{"compound": "FrNO2", "space_group": "P3_121, trigonal", "system": "V_O defect", "method": "ML-HSE", "remark": "further charges may be stable", "transition level above valence band (+1/0) [eV]": 1.70}
{"compound": "InGaCr2O6", "space_group": "R3, rhombohedral", "system": "O_i defect", "method": "ML-r2SCAN with HSE06 band edges", "remark": "further charges may be stable", "transition level above valence band (+1/0) [eV]": 0.87}
{"compound": "Ba6SnNb4O18", "space_group": "R-3m, rhombohedral", "system": "La_Ba defect", "method": "ML-HSE", "remark": "further charges may be stable", "transition level above valence band (+1/0) [eV]": 4.13}
{"compound": "Zr2Pt2GaBi", "space_group": "I-42d, tetragonal", "system": "Te_Bi defect", "method": "ML-HSE", "remark": "further charges may be stable", "transition level above valence band (+1/0) [eV]": 1.21}
{"compound": "Sc3InO6", "space_group": "R3, rhombohedral", "system": "Zr_Sc defect", "method": "ML-r2SCAN with HSE06 band edges", "remark": "further charges may be stable", "transition level above valence band (+1/0) [eV]": 5.15}
{"compound": "AgTaO3", "space_group": "R-3c, rhombohedral", "system": "Cl_O defect", "method": "ML-r2SCAN with HSE06 band edges", "remark": "further charges may be stable", "transition level above valence band (+1/0) [eV]": 3.41}
{"compound": "SnSeS", "space_group": "C2/m, monoclinic", "system": "Sb_Sn defect", "method": "ML-r2SCAN+rVV10 with HSE06 band edges", "remark": "further charges may be stable", "transition level above valence band (+1/0) [eV]": 0.97}
{"compound": "GaF3", "space_group": "Cmcm, orthorhombic", "system": "S_F defect", "method": "ML-r2SCAN with HSE06 band edges", "remark": "further charges may be stable", "transition level above valence band (+1/0) [eV]": 3.45}